Estimated by a model fitted to DFT

1. Cmcm Pd3S(111) on R-3m AgInO2(11-20): surrogate r2SCAN+rVV10 (remark: this method failed a lab check: work of separation) work of separation 1.6 J/m²
2. fcc Co(111) on trigonal SrMg2As2(0001): surrogate r2SCAN+rVV10 (remark: this method failed a lab check: work of separation) work of separation 1.4 J/m²
3. fcc Cu(100) on orthorhombic PbO(100): surrogate r2SCAN+rVV10 (remark: this method failed a lab check: work of separation) work of separation 0.8 J/m²
4. orthorhombic PdGe(011) on trigonal La2O3(01-11): surrogate r2SCAN+rVV10 (remark: this method failed a lab check: work of separation) work of separation 1 J/m²
5. R-3m RbLaO2(10-14) on I4/mmm Sr2ZnN2(001): surrogate r2SCAN+rVV10 work of separation 1.4 J/m²
6. P-6m2 NbN(10-10) on P-3m1 MgI2(0001): surrogate r2SCAN+rVV10 (remark: this method failed a lab check: work of separation) work of separation 0.3 J/m²
7. bcc W(110) on orthorhombic BaAg2(011): surrogate r2SCAN+rVV10 work of separation 2.1 J/m²
8. cubic CoSi(110) on rhombohedral KSmS2(10-14): surrogate r2SCAN+rVV10 (remark: this method failed a lab check: work of separation) work of separation 0.8 J/m²